Estimates from a network trained on simulations

ML-r2SCAN meta-GGA run on Pd₃Au₃In₂ in Pmmm finished: reflectivity for light of wavelength 633 nm = 62.0 %
ML-r2SCAN meta-GGA run on Sr₄Ca₃Fe₂ in C2/m finished: interband imaginary permittivity ε″ at 1.25 eV = 18.4